Machine-learning estimates, not calculations

Within estimated r2SCAN+rVV10, cubic Ir(111) on an orthorhombic GeSe(100) substrate (remark: this method failed a lab check: work of separation) is found to have a work of separation of 2.01 J m⁻². Within estimated r2SCAN+rVV10, Al3Sc(111)/zircon-structured HfSiO4(101) (remark: this method failed a lab check: a work of adhesion's change between two substrates) is found to have a work of separation of 1.54 J m⁻².